Estimates, from a fitted model

Each compound, then its ML-estimated volume per atom [Å³/atom]
PuNi₂Ge₂ | 16.2
CoSbPaS6 (space group P-31c) | 21
La₀.₉₅Th₀.₀₅Ga₂Mn₂ | 19.8
ThSi₆ (space group Pm3̄m) | 18.1
U2CuGe6 | 18.8
UTaSe | 21
UNi2B2C | 10.7
RbNpTlS₃ | 29
UFe2Ru3 | 14.9
LiNpCO₅ | 13.0
URe₂Ir₂ | 16.7
UIn₀.₀₅Mn₀.₉₅Se₃ (space group Cmcm) | 23
ThMgW3O12 | 13.4
Al₂Pd₂U | 18.2
UNaF₅ | 14.0
AmHSe | 18.0